| Crystal | Symmetry | System | Method | Remark | Result |
|---|---|---|---|---|---|
| Ag(111) on B-ended Mo2B(001) (CuAl2 structure) | - | - | ML-r2SCAN+rVV10 | this method failed a lab check | ideal work of separation 2.44 J m⁻² |
| Mn2TeO5 | P21/c | (20-1) surface | ML-DFT-r2SCAN | - | surface energy per unit area 0.58 J m⁻² |
| MnSi3 deposited on a-ZrO2 | - | - | ML-DFT-r2SCAN | a learned potential made the glass | W_sep (unrelaxed) 1.74 J m⁻² |
| Ni2Si(001) on Cu2CdSiS4(010) | - | - | ML-r2SCAN+rVV10 | this method failed a lab check | ideal work of separation 1.29 J m⁻² |
| Al(111) deposited on MgGa2O4(001) | - | - | ML-r2SCAN+rVV10 | this method failed a lab check | ideal work of separation 0.85 J m⁻² |
| GaNiO(PO4) | P-1 | - | ML-r2SCAN+U | - | bulk modulus 134 GPa |
| Cr2AlC(10-10) on Bi2O2Se(112) | - | - | ML-r2SCAN+rVV10 | this method failed a lab check | ideal work of separation 1.19 J m⁻² |
| GaN(0001)/Zr3In interface | - | - | ML-r2SCAN with HSE06 band edges | this method failed a lab check | electron barrier height 0.91 eV |
| Ga(010) on HfO2(111) (baddeleyite structure) | - | - | ML-r2SCAN+rVV10 with HSE06 band edges | - | electron barrier height 1.72 eV |
| MnNi4Rh | C2/m | (001) surface | ML-DFT-r2SCAN | - | work function Φ 4.65 eV |
| Zr2Th3SO9 | P31m, No. 157 | - | ML-DFT-r2SCAN | - | isotopically pure average lattice thermal conductivity at 300 K (r2SCAN, BTE) 5.0 W/(m·K) |
| Si3B22C4 | Cm, No. 8 | - | ML-r2SCAN+rVV10 | - | G-modulus 194 GPa |